Output of a DFT surrogate for possibly hypothetical materials.

[ML-r²SCAN] Sr18Ni9O35 (space group Immm): E_form = -2.23 eV per atom
[ML-r²SCAN] CaBe2Si2 (space group I4/mmm), Be–Si antisite pair, charge: 0: formation energy of a close antisite pair = 1.33 eV
[ML-r²SCAN] largely disordered LuZn on a-HfSiO4 (remark: a learned potential made the glass): unrelaxed work of adhesion = 3.10 J/m^2
[ML-r²SCAN+rVV10 with HSE06 band edges] rock-salt KI(110)/cubic BeS(110) interface: valence band step from BeS to KI = 0.15 eV